Output of a DFT surrogate for known or invented materials (not calculations)

With ML-DFT-r2SCAN, we obtain for K2O4PtRb [I-4m2] a mean lattice thermal conductivity with one isotope of each element at 300 K by the Boltzmann equation in r2SCAN of 1.68 W/(m K).